Estimated by a model fitted to DFT

surrogate r²SCAN+rVV10 gives P21/m Pt6Si5(001) on P4/mmm BaNb4O6(100) a work of separation of 2.84 J/m².
surrogate r²SCAN+rVV10 gives orthorhombic TaNi3(001) on a monoclinic PrNbO4(22-1) substrate (remark: this method failed a lab check: work of separation) a work of separation of 1.7 J/m².
surrogate r²SCAN+rVV10 predicts that cubic GaP(110) on a hexagonal K3Sb(0001) substrate has a work of separation of 0.65 J/m².
surrogate r²SCAN+rVV10 predicts that orthorhombic V3B4(110) on a cubic ScPd3(110) substrate has a work of separation of 3.62 J/m².
surrogate r²SCAN+rVV10 gives CsCl-type PrHg(100) on a spinel MgIn2S4(100) substrate (remark: this method failed a lab check: work of separation) a work of separation of 3 J/m².
surrogate r²SCAN+rVV10 gives CaCu5-type YCo5(0001) on a monoclinic BiVO4(11-1) substrate (remark: this method failed a lab check: work of separation) a work of separation of 1.76 J/m².
surrogate r²SCAN+rVV10 gives Ce(111) on top of fluorite-structured NiSi2(110) (remark: this method has passed no lab check, and failed one on pairs that react) a work of separation of 3.02 J/m².
surrogate r²SCAN+rVV10 gives bcc V(110) on a cubic Cs2SnCl6(110) substrate (remark: this method failed a lab check: work of separation) a work of separation of 1.51 J/m².
surrogate r²SCAN+rVV10 gives chalcopyrite-type CuPN2(110) on a rhombohedral YI3(0001) substrate a work of separation of 0.32 J/m².
surrogate r²SCAN+rVV10 gives P4/mcc NbTe4(100) on P-3m1 Co2AlSi2(0001) a work of separation of 0.77 J/m².
surrogate r²SCAN+rVV10 gives P213 PdGa(111) on P-3m1 La2O2Se(0001) (remark: this method failed a lab check: work of separation) a work of separation of 1.29 J/m².
surrogate r²SCAN+rVV10 gives cubic Ir(111) on a hexagonal SrAg5(11-21) substrate a work of separation of 2.87 J/m².
surrogate r²SCAN+rVV10 predicts that hexagonal YCu5(10-10) on a cubic Ni3Ge(100) substrate has a work of separation of 4 J/m².
surrogate r²SCAN+rVV10 predicts that orthorhombic AuSn4(010) on a hexagonal HfB2(0001) substrate has a work of separation of 3.32 J/m².
surrogate r²SCAN+rVV10 predicts that hexagonal MnAs(10-10) on a cubic SiGe(110) substrate (remark: this method failed a lab check: work of separation) has a work of separation of 2.04 J/m².
surrogate r²SCAN+rVV10 gives I-42d CuGaSe2(110) on Pnma GeSe(001) a work of separation of 0.45 J/m².
surrogate r²SCAN+rVV10 predicts that Ibam SiS2(010) on I4/mmm Sr2TiO4(001) has a work of separation of 0.3 J/m².
surrogate r²SCAN+rVV10 predicts that cubic AuZn(111) on a hexagonal GaN(11-20) substrate (remark: this method failed a lab check: work of separation) has a work of separation of 1.96 J/m².
surrogate r²SCAN+rVV10 gives P-3m1 SnS2(0001) on I41/amd CaCrO4(100) a work of separation of 0.27 J/m².
surrogate r²SCAN+rVV10 gives orthorhombic Zr2Se(010) on a half-Heusler TmNiSb(110) substrate (remark: this method failed a lab check: work of separation) a work of separation of 2.27 J/m².
surrogate r²SCAN+rVV10 gives D88 Ti5Si3(10-11) on a hexagonal YGa2(0001) substrate a work of separation of 2.78 J/m².
surrogate r²SCAN+rVV10 predicts that Pm-3n Mo3Ga(100) on P4/mmm CoPt(001) has a work of separation of 4.52 J/m².
surrogate r²SCAN+rVV10 gives I4/mmm NbPd3(101) on P6/mmm LaCu2(10-10) a work of separation of 4.26 J/m².
surrogate r²SCAN+rVV10 gives orthorhombic Nb3B4(001) on a L12 CuAu3(110) substrate a work of separation of 3.84 J/m².